Estimates from a network trained on simulations (not simulated directly).

ML-r2SCAN run on Nb11Zn6B5 (Pmm2) finished: ρλ along the most favorable axis = 18.9 ×10⁻¹⁶ Ω m²
ML-r2SCAN run on VAuZn (P-62m) finished: ρλ along the most favorable axis = 16.2 ×10⁻¹⁶ Ω m²
ML-r2SCAN run on NiRh2Fe6 (P42/mnm) finished: ρλ along the most favorable axis = 11.5 ×10⁻¹⁶ Ω m²
ML-r²SCAN+U run on Pu4Br5F4 (I4/m) finished: ρλ along the most favorable axis = 97 ×10⁻¹⁶ Ω m²
ML-r2SCAN run on Li2PAuN (P4/mmm) finished: ρλ along the most favorable axis = 12.0 ×10⁻¹⁶ Ω m²
ML-r2SCAN run on Y3Sc2SnIr7 (R-3m) finished: ρλ along the most favorable axis = 17.9 ×10⁻¹⁶ Ω m²
ML-r2SCAN run on V3Mn4In4 (Immm) finished: ρλ along the most favorable axis = 15.4 ×10⁻¹⁶ Ω m²
ML-r2SCAN run on Mg2PdAu2 (C2/m) finished: ρλ along the most favorable axis = 10.4 ×10⁻¹⁶ Ω m²
ML-r2SCAN run on Ti2AgGe2 (P4/mbm) finished: ρλ along the most favorable axis = 19.8 ×10⁻¹⁶ Ω m²
ML-r2SCAN run on TiHfAl6 (P4/mmm) finished: ρλ along the most favorable axis = 12.1 ×10⁻¹⁶ Ω m²
ML-r²SCAN+rVV10 run on Ta2WSe6 (C2/m) finished: ρλ along the most favorable axis = 30.7 ×10⁻¹⁶ Ω m²
ML-r²SCAN+rVV10 run on Ce7Pu7Tl16S31 (Pmm2) finished: ρλ along the most favorable axis = 231 ×10⁻¹⁶ Ω m²
ML-r2SCAN run on Sr2Y4Zn2Ni6Sn (P-4m2) finished: ρλ along the most favorable axis = 14.7 ×10⁻¹⁶ Ω m²
ML-r²SCAN+rVV10 run on La3GeAs (Cmcm) finished: ρλ along the most favorable axis = 22.8 ×10⁻¹⁶ Ω m²
ML-r2SCAN run on La4RuPd2 (C2/m) finished: ρλ along the most favorable axis = 18.6 ×10⁻¹⁶ Ω m²
ML-r²SCAN+U run on CoPtSbO6 (P-31c) finished: ρλ along the most favorable axis = 36.0 ×10⁻¹⁶ Ω m²